| crystal | space group | functional | Debye temperature [K] |
|---|---|---|---|
| Nb2WTe5Ag | Cm | ML-r2SCAN+rVV10 | 199 |
| LiLaY₂Ti₃Ni₉ | Cc | ML-r2SCAN | 331 |
| ordered CuIn₀.₅Al₀.₅Te₂ | I-42m | ML-r2SCAN | 223 |
| BaAuZnGa₂ | Imm2 | ML-r2SCAN | 210 |